ML estimates for materials that may not exist (not calculations).

Within ML-DFT (r2SCAN), glassy TeH (atomic ratio Te:H = 77:23, mass density 2.048 g cm⁻³) (remark: a learned potential made the glass) is found to have a static k value of 27. Within ML-DFT (r2SCAN), glassy SbTeSe (atomic ratio Sb:Te:Se = 20:15:65) (remark: a learned potential made the glass) is found to have a static k value of 23. amorphous Si21Sb15Hf14S50 was studied in ML-DFT (r2SCAN) (remark: a learned potential made the glass), where its static k value equals 11. amorphous Ta61Hf39 oxide was studied in ML-DFT (r2SCAN) (remark: a learned potential made the glass), where its static k value equals 18. glassy GeSiPTe (atomic ratio Ge:Si:P:Te = 29:5:10:56) was studied in ML-DFT (r2SCAN) (remark: a learned potential made the glass), where its static k value equals 24. Within ML-DFT (r2SCAN), glassy Si33.7Ca3.3O47.2N15.7 (remark: a learned potential made the glass) is found to have a static k value of 5.8. amorphous Zr52Mo48 oxide was studied in ML-DFT (r2SCAN) (remark: a learned potential made the glass), where its static k value equals 17. Within ML-DFT (r2SCAN), glassy Si17.2B12.4Y6.9O63.4 (remark: a learned potential made the glass) is found to have a static k value of 6.2. Within ML-DFT (r2SCAN), amorphous Ta45Si40La15 oxide (remark: a learned potential made the glass) is found to have a static k value of 12. amorphous Ga93Zn7 oxide was studied in ML-DFT (r2SCAN) (remark: a learned potential made the glass), where its static k value equals 11. glassy La18.6Ba10.9Hf8.9Al2O59.6 was studied in ML-DFT (r2SCAN) (remark: a learned potential made the glass), where its static k value equals 20. glassy Zr21.8In18.6O35.8N23.8 was studied in ML-DFT (r2SCAN) (remark: a learned potential made the glass), where its static k value equals 25. glassy Si24.7B17.1O24.4N33.7 was studied in ML-DFT (r2SCAN) (remark: a learned potential made the glass), where its static k value equals 5.6. Within ML-DFT (r2SCAN), glassy Y21.2Hf11Ba7.1O60.8 (remark: a learned potential made the glass) is found to have a static k value of 18. Within ML-DFT (r2SCAN), glassy GePSe (atomic ratio Ge:P:Se = 10:27:63) (remark: a learned potential made the glass) is found to have a static k value of 9. Within ML-DFT (r2SCAN), glassy Al24.8Si7.6Sr7.6O60 (remark: a learned potential made the glass) is found to have a static k value of 8. Within ML-DFT (r2SCAN), glassy Te40.7O14.8N44.4 (remark: a learned potential made the glass) is found to have a static k value of 22. glassy LaAgTe (atomic ratio La:Ag:Te = 41:17:42) was studied in ML-DFT (r2SCAN) (remark: a learned potential made the glass), where its static k value equals 23. glassy B17.9Si9.7Zn5.2P4.5O62.7 was studied in ML-DFT (r2SCAN) (remark: a learned potential made the glass), where its static k value equals 4.6. glassy GeTeSe (atomic ratio Ge:Te:Se = 49:16:35) was studied in ML-DFT (r2SCAN) (remark: a learned potential made the glass), where its static k value equals 24. glassy Ga37.6Si2O60.4 was studied in ML-DFT (r2SCAN) (remark: a learned potential made the glass), where its static k value equals 11. glassy Ti17.6Ba12.4Si4.9Zr2.6O62.5 was studied in ML-DFT (r2SCAN) (remark: a learned potential made the glass), where its static k value equals 16. amorphous Si60Zr40 oxide was studied in ML-DFT (r2SCAN) (remark: a learned potential made the glass), where its static k value equals 8. glassy Hf19.3La7.8Nb5.1Ti1.7O66.2 was studied in ML-DFT (r2SCAN) (remark: a learned potential made the glass), where its static k value equals 21.